| crystal | space group | functional | electron band mass [m₀] |
|---|---|---|---|
| Rb2SnS3 | C2/m | ML-r2SCAN+rVV10 | 0.6 |
| silver metagermanate (Ag2GeO3) | P212121 | ML-r2SCAN | 0.4 |
| Ca3YAs3 | C2/c | ML-r2SCAN+rVV10 | 0.7 |
| LiBaLaS3 | Pnma | ML-r2SCAN | 0.7 |
| CsV3O(NO4)(N2O7)2 | Cm | ML-r2SCAN+U | 9 |
| Al2SiO2N2 | P3m1 | ML-r2SCAN | 0.4 |
| InTaOBr2Cl2 | C2 | ML-r2SCAN+rVV10 | 1.1 |
| TlHIF7 | P-1 | ML-r2SCAN | 2.8 |
| Ca2RuWO6 | P-1 | ML-r2SCAN+U | 1.3 |
| C9H12N6O5 | P-1 | ML-r2SCAN+rVV10 | 8 |
| NaLi2AlO3 | C2/m | ML-r2SCAN | 0.5 |
| Rb4Np2Bi4Se3S9 | Cmm2 | ML-r2SCAN+rVV10 | 8 |